Rough figures, taken from calculations and perturbed at random

compound  symmetry  system  method  remark  result
polar orthorhombic HfO2  -  complex of a La atom occupying a Hf site and substitutional Sc on the Hf sublattice  approximate HSE06  the host may rearrange around La_Hf–Sc_Hf(+2); the host may rearrange around La_Hf(+1); the host may rearrange around Sc_Hf(+1)  binding energy for La_Hf(+1) + Sc_Hf(+1) → La_Hf–Sc_Hf(+2) 1.17 eV
monoclinic ZrO2  -  nearest-neighbour configuration of Ti occupying one Zr site and substitutional N on the O site  approximate HSE06  -  neutral-state association energy 0.62 eV
fluorite CaF2  -  1NN complex of one F atom in an interstitial position with Y at a site normally held by Ca  approximate HSE06  -  energy lowering upon pairing, Y_Ca(+1) + F_i(-1) → Y_Ca–F_i(0) 0.6 eV
α-GaN  -  Si at a site normally held by Ga next to the N monovacancy  approximate HSE06  -  binding energy at E_F = the conduction band's bottom -0.17 eV
bulk 2H-MoS2  -  C substituting for S next to substitutional Cl on the S site  approximate HSE06  -  neutral-state association energy 0.97 eV
zinc-blende CdTe  -  Cl on Te's site next to a vacancy of Cd  approximate HSE06  -  stabilization energy of the pair in Cl_Te(+1) + v_Cd(-2) → Cl_Te–v_Cd(-1) 0.89 eV
rutile SnO2  P42/mnm  F on O's site next to a vacancy of O  approximate HSE06  -  binding energy evaluated at the valence band's top -0.37 eV
α-quartz SiO2  P3221  Mg on Si's site next to S on O's site  approximate HSE06  the host may rearrange around Mg_Si(+1); a lower state of Mg_Si(+1) may be missing  binding energy (positive if they attract) (Mg_Si(+1) + S_O(+1) → Mg_Si–S_O(+2)) 6.42 eV